Estimates for ideal, clean interfaces

Within estimated r²SCAN+rVV10, YInO3 (10-10) [P63cm] covered by Ti8C5 (01-12) [R-3m] (remark: this method failed a lab check: work of separation) is found to have an ideal work of separation of 2.73 J/m^2.